# Properties predicted by machine learning for real and hypothetical materials (not simulated directly)

| Crystal | Space group | Functional | Cohesive energy [eV/atom] |
|---|---|---|---|
| La2CaNi | Pnma, no. 62 | ML-r2SCAN+rVV10 | 3.97 |
| CaZn9SnHg8S20 | I-4, no. 82 | ML-r2SCAN+rVV10 | 2.89 |
| SmCoAl4 | Pmma, no. 51 | ML-r2SCAN meta-GGA | 4.40 |
| Sm2Si2Se | P21/m | ML-r2SCAN+rVV10 | 5.48 |
| Ta2Ti6NbMo3 | Immm, no. 71 | ML-r2SCAN meta-GGA | 5.67 |
| C12H16In3N16O2 | C2/m, no. 12 | ML-r2SCAN+rVV10 | 4.64 |
| InSnPd2PtAu | P4/nmm | ML-r2SCAN meta-GGA | 4.25 |
| K3SbTe3S | Pmn21, no. 31 | ML-r2SCAN+rVV10 | 2.90 |